## Hf-Rh-Cu-Al compound Hf₃RhCu₂Al₃ [P-62m]
ML-r²SCAN results
plasma frequency: 3.22 eV

## lanthanum cobalt aluminum germanide (La₂Co₃AlGe₄) [P-4m2]
ML-r²SCAN results
plasma frequency: 2.52 eV

## U-Ti-In compound U₃Ti₃In₇ [P-62m]
ML-r²SCAN results
plasma frequency: 1.92 eV

## Mn-Ni-Pt-Cu compound MnNiPtCu [F-43m]
ML-r²SCAN results
plasma frequency: 5.17 eV

## Nb2CaTiN [P4/mmm]
ML-r²SCAN results
plasma frequency: 3.90 eV

## rhodium aluminum germanide (Rh₁₂AlGe₃) [P4/mmm]
ML-r²SCAN results
plasma frequency: 4.08 eV

## Fe-Co-Pt compound Fe₃Co₂Pt [P4/mmm]
ML-r²SCAN results
plasma frequency: 6.25 eV

## titanium selenide (Ti₃Se₄) [C2/m]
ML-r²SCAN results
plasma frequency: 1.62 eV

## hafnium aluminum lead carbide (Hf₂Al₂PbC₃) [R-3m]
ML-r²SCAN results
plasma frequency: 4.10 eV

## Fe-Ni-Al compound Fe₂Ni₃Al [P4/mmm]
ML-r²SCAN results
plasma frequency: 5.93 eV

## Ni2Pt6Ga [P42/mnm]
ML-r²SCAN results
plasma frequency: 4.23 eV

## yttrium titanium oxide (Y₆Ti₂O) [C2/m]
ML-r2SCAN+rVV10 results
plasma frequency: 1.50 eV

## La-Zn-Ga compound La₂₀Zn₉Ga₆ [R-3m]
ML-r²SCAN results
plasma frequency: 1.53 eV

## La-Al compound LaAl₈ [I4/mmm]
ML-r²SCAN results
plasma frequency: 6.07 eV

## Ni-Pd-In compound Ni₃Pd₂In₈ [P3m1]
ML-r²SCAN results
plasma frequency: 5.75 eV

## Mn-Al-In-Ag compound MnAl₈InAg₅ [P4mm]
ML-r²SCAN results
plasma frequency: 5.07 eV